compound & space group & theory & remark & result \\
\hline
hexagonal YGa2(10-11)/tetragonal CaMoO4(112) interface & - & ML-r2SCAN+rVV10 with HSE06 band edges & this method failed a lab check & electron barrier height 0.43 eV \\
MgK3F5 & I4/mcm, tetragonal & ML-DFT (r2SCAN) & - & electron band mass 0.57 m₀ \\
amorphous Co78B12Fe5Zr5 & - & ML-DFT (r2SCAN) & a learned potential made the glass & formation energy per atom (E_form) 0.02 eV atom⁻¹ \\
orthorhombic SrZnO2(101)/monoclinic PbTi3O7(100) stack & - & ML-r2SCAN+rVV10 & this method failed a lab check & ideal work of separation 1.34 J/m^2 \\
Sr3NiO3 & P-3m1 & ML-DFT (r2SCAN) & - & shear modulus G 41.5 GPa \\
Mg3C3Ga8 & Immm, orthorhombic & ML-DFT (r2SCAN) & - & plasma frequency ωp 4.20 eV \\
wurtzite-type ZnO(11−20) covered by Ni(111) & - & ML-r2SCAN+rVV10 with HSE06 band edges & - & electron barrier height 0.20 eV \\
Si0.03125Ge0.96875/Si0.8125Ge0.1875 heterostructure on Si0.25Ge0.75(001) & - & ML-HSE06+SOC & this method failed a lab check & VBO (Si0.03125Ge0.96875 relative to Si0.8125Ge0.1875) 0.53 eV \\
a-Ge22Te33Se45 (at.%) & - & ML-r2SCAN with HSE06's shift & a learned potential made the glass; this method failed a lab check & predicted Tauc optical gap 1.09 eV \\
CoNiCuS4 & Imma, orthorhombic & ML-r2SCAN+rVV10 & - & incompressibility 123 GPa \\
WBiUCs2O9 & C2, monoclinic & ML-r2SCAN+U & without LO-TO splitting & top zone-centre optical mode 878 cm^-1 \\
CaZn(CO3)2 & R-3 & ML-DFT (r2SCAN) & - & incompressibility 106 GPa \\